Machine-learning estimates, not calculations

Ni3C(10-14) on AlAs(110)
functional: estimated r2SCAN+rVV10
remark: this method failed a lab check: work of separation
work of separation: 2.92 J/m²

YGe(010) on CuNbO3(110)
functional: estimated r2SCAN+rVV10
remark: this method failed a lab check: work of separation
work of separation: 1.85 J/m²

FeNi(100) on Ni3Sn4(20-1)
functional: estimated r2SCAN+rVV10
work of separation: 3.09 J/m²

SrTiO3(110) on RbCl(100)
functional: estimated r2SCAN+rVV10
work of separation: 0.44 J/m²

Pa-3 ZnSe2(100) on Pa-3 RuTe2(100)
functional: estimated r2SCAN+rVV10
work of separation: 1.04 J/m²

Pd(111) on rhombohedral Ga2O3(01-12)
functional: estimated r2SCAN+rVV10
remark: this method failed a lab check: work of separation
work of separation: 1.77 J/m²

Ca(110) on Sr3Sn2O7(100)
functional: estimated r2SCAN+rVV10
remark: this method failed a lab check: work of separation
work of separation: 1.06 J/m²

PdCoO2(01-15) on NdTe(100)
functional: estimated r2SCAN+rVV10
work of separation: 2.67 J/m²

Sc(0001)–S-terminated Ti2SC(0001) interface
functional: estimated r2SCAN+rVV10
remark: this method has passed no lab check, and failed one on pairs that react
work of separation: 3.79 J/m²

Ni3Se2(10-11) on Mo2B(211)
functional: estimated r2SCAN+rVV10
work of separation: 2.64 J/m²

In(101)–BaO(110) interface
functional: estimated r2SCAN+rVV10
remark: this method failed a lab check: a work of adhesion's change between two substrates
work of separation: 1.05 J/m²

MoSi2(101) on Hf3AlN(010)
functional: estimated r2SCAN+rVV10
work of separation: 4.83 J/m²

hexagonal MoS2(0001) on P(010)
functional: estimated r2SCAN+rVV10
work of separation: 0.32 J/m²

PdP2O6(010) on ZnTe(110)
functional: estimated r2SCAN+rVV10
work of separation: 0.42 J/m²

C2/m Nb6C5(11-1) on Fm-3m Ir(111)
functional: estimated r2SCAN+rVV10
work of separation: 4.16 J/m²

P4/nmm CuMnAs(001) on Pa-3 FeS2(100)
functional: estimated r2SCAN+rVV10
remark: this method failed a lab check: work of separation
work of separation: 1.9 J/m²

Al3Sc(111)–Zr-terminated SrZrO3(010) interface
functional: estimated r2SCAN+rVV10
remark: this method failed a lab check: a work of adhesion's change between two substrates
work of separation: 1.37 J/m²

P-31m PbSb2O6(10-11) on I4/m Ga2Te5(100)
functional: estimated r2SCAN+rVV10
work of separation: 0.36 J/m²

HoMg(100) on CrB4(101)
functional: estimated r2SCAN+rVV10
work of separation: 3.74 J/m²

P4/nmm InBi(102) on Immm RbO(011)
functional: estimated r2SCAN+rVV10
remark: this method failed a lab check: work of separation
work of separation: 0.44 J/m²

AgMg(110)–Sc2O3(110) interface
functional: estimated r2SCAN+rVV10
remark: this method failed a lab check: a work of adhesion's change between two substrates
work of separation: 1.35 J/m²

Pd7Se4(010) on K(100)
functional: estimated r2SCAN+rVV10
work of separation: 1.42 J/m²

Rh(110) on Nb3B4(001)
functional: estimated r2SCAN+rVV10
work of separation: 5.31 J/m²

Al(110) on NbBO4(100)
functional: estimated r2SCAN+rVV10
remark: this method failed a lab check: work of separation
work of separation: 1.56 J/m²

tetragonal MoO2(100) on NbB(010)
functional: estimated r2SCAN+rVV10
work of separation: 3.18 J/m²

TiAl(101)–Ta-terminated tungsten carbide-type TaN(0001) interface
functional: estimated r2SCAN+rVV10
remark: this method has passed no lab check, and failed one on pairs that react
work of separation: 4.72 J/m²

Cmcm ScSi(111) on R-3c Ga2O3(01-12)
functional: estimated r2SCAN+rVV10
remark: this method failed a lab check: work of separation
work of separation: 1.74 J/m²

Pd(111) on AlAs(100)
functional: estimated r2SCAN+rVV10
remark: this method failed a lab check: work of separation
work of separation: 3.24 J/m²

WSi2(001) on Ni5Ge3(100)
functional: estimated r2SCAN+rVV10
work of separation: 4.1 J/m²

Ta2AlC(0001) on rhombohedral Ga2O3(01-12)
functional: estimated r2SCAN+rVV10
remark: this method failed a lab check: work of separation
work of separation: 3.39 J/m²

CoSi(100) on BaAg5(10-10)
functional: estimated r2SCAN+rVV10
work of separation: 1.89 J/m²

PtAl(100) on Cr2AlC(0001)
functional: estimated r2SCAN+rVV10
work of separation: 4.06 J/m²